Crystal	Space group	System	Theory	Migration barrier [eV]
Hg4MnIn2Te8	I-4m2	Hg migration by the vacancy mechanism, charge: 1, path: the easiest	ML-r2SCAN+rVV10 on a learned potential's paths	0.96
orthorhombic SrCoO2	Fdd2, #43	V_Co migration, ion charge: 2, path: the easiest	ML-r2SCAN+U on a learned potential's paths	1.28
triclinic K6Al2Zn3Ge5O18	P-1, #2	V_Zn migration, ion charge: 2, path: the easiest	ML-HSE06 on a learned potential's paths	1.58
orthorhombic GdYO3	Pnma, #62	V_Gd migration, ion charge: 3, path: the easiest	ML-HSE06 on a learned potential's paths	3.16